Predictions of a model fitted to DFT for possibly hypothetical materials (not simulated directly).

amorphous Si₀.₉₆La₀.₀₄O₁.₆₄N₀.₂₂ by an ML model of a learned potential => mass density (ρ) 2.51 g cm⁻³
Sr₃HgBr₈ [R3̄m] by ML-r2SCAN+rVV10 => shear modulus G 6.5 GPa
amorphous Se₄₃Te₃₁Ge₁₇C₆Sb₃ by ML-HSE06 hybrid DFT (remark: a learned potential made the glass) => estimated E_g (without band tails) 1.79 eV
BaGeSi₃O₉ [P6̄c2], Ge antisite on the Si site, optimal growth conditions for forming the defect by ML-r2SCAN with HSE06 band edges (remark: further charges may be stable) => formation energy for E_F in the middle of the band gap 0.43 eV